* LiCaRhP [F$\bar{4}$3m]: ML-r²SCAN+rVV10 net magnetic moment 0.00 μB per atom
* Sr$_3$SiO$_5$ [P4/ncc], La dopant on a Sr site: ML-hybrid DFT (HSE06) (remark: further charges may be stable) transition level below conduction band (+1/0) 0.4 eV